Estimated by a model fitted to DFT

At the ML-estimated r2SCAN+rVV10 level, Be(0001) on TaN-ended Ta2N(11−21) (ε-Fe2N structure) (remark: this method has passed no lab check, and failed one on pairs that react) shows an ideal work of separation (W_sep) of 3.67 J/m².